ML estimates for possibly hypothetical materials:

[ML-DFT-r2SCAN] Ba2AuZn4Hf3 [P-4m2]: product of resistivity and mean free path = 22.3 ×10⁻¹⁶ Ω m²
[ML-r2SCAN shifted to the HSE06 gap] ZnNaPO₄ [P2₁]: birefringence in the long-wavelength limit = 0.0095